Estimates for ideal, clean interfaces

{"compound": "P63/mmc Ti3Al(0001) on Im-3m Fe(100)", "method": "surrogate r2SCAN+rVV10", "work per unit area to separate the interface into two free surfaces [J/m2]": 4.67}
{"compound": "fcc Cu(110)/monoclinic AlNbO4(110)", "method": "surrogate r2SCAN+rVV10", "remark": "this method failed a lab check: work of separation", "work per unit area to separate the interface into two free surfaces [J/m2]": 1.09}
{"compound": "interface between W(110) and LiYF4(101)", "method": "surrogate r2SCAN+rVV10", "remark": "this method failed a lab check: a work of adhesion's change between two substrates", "reversible work per unit area to separate the interface into two free surfaces [J/m2]": 0.58}
{"compound": "hexagonal LaGa2(10-11)/C49 ZrSi2(021)", "method": "surrogate r2SCAN+rVV10", "work per unit area to separate the interface into two free surfaces [J/m2]": 2.01}
{"compound": "cubic BaF2(111)/orthorhombic Ag2SO4(001)", "method": "surrogate r2SCAN+rVV10", "work per unit area to separate the interface into two free surfaces [J/m2]": 0.62}
{"compound": "interface between Sb(0001) and TaC(110)", "method": "surrogate r2SCAN+rVV10", "remark": "this method has passed no lab check, and failed one on pairs that react", "reversible work per unit area to separate the interface into two free surfaces [J/m2]": 1.49}
{"compound": "Fm-3m Pd(111) on P63/mmc PtSb(10-10)", "method": "surrogate r2SCAN+rVV10", "work per unit area to separate the interface into two free surfaces [J/m2]": 2.58}
{"compound": "RuAl(110) on BiOCl(001) (matlockite structure)", "method": "surrogate r2SCAN+rVV10", "remark": "this method failed a lab check: a work of adhesion's change between two substrates", "reversible work per unit area to separate the interface into two free surfaces [J/m2]": 0.51}
{"compound": "Fm-3m VN(100) on I-43m Ca4Al6O13(100)", "method": "surrogate r2SCAN+rVV10", "remark": "this method failed a lab check: work of separation", "work per unit area to separate the interface into two free surfaces [J/m2]": 0.91}
{"compound": "fcc Ni(110)/hexagonal MoTe2(0001)", "method": "surrogate r2SCAN+rVV10", "remark": "this method failed a lab check: work of separation", "work per unit area to separate the interface into two free surfaces [J/m2]": 1.52}
{"compound": "cubic CoAl(110)/trigonal Ag2F(01-11)", "method": "surrogate r2SCAN+rVV10", "work per unit area to separate the interface into two free surfaces [J/m2]": 2.21}
{"compound": "hexagonal Ni3N(10-11)/hexagonal Hf(10-10)", "method": "surrogate r2SCAN+rVV10", "work per unit area to separate the interface into two free surfaces [J/m2]": 5.16}
{"compound": "cubic LaS(100)/hexagonal Zr(0001)", "method": "surrogate r2SCAN+rVV10", "work per unit area to separate the interface into two free surfaces [J/m2]": 1.85}
{"compound": "P63/mmc C(0001) on Fm-3m Ca(111)", "method": "surrogate r2SCAN+rVV10", "work per unit area to separate the interface into two free surfaces [J/m2]": 1.19}
{"compound": "P63/mmc AgAlO2(10-10) on F-43m AlSb(110)", "method": "surrogate r2SCAN+rVV10", "work per unit area to separate the interface into two free surfaces [J/m2]": 1.33}
{"compound": "Pm-3m TiRe(110) on Fm-3m ScS(100)", "method": "surrogate r2SCAN+rVV10", "work per unit area to separate the interface into two free surfaces [J/m2]": 2.54}